Pb2AgZnN [Pmm2, no. 25] was studied in ML-r2SCAN+rVV10, where its shear modulus μ equals 23 GPa.
Within ML-r2SCAN+rVV10, FrH2SeI [Pmma, no. 51] is found to have a shear modulus μ of 4.7 GPa.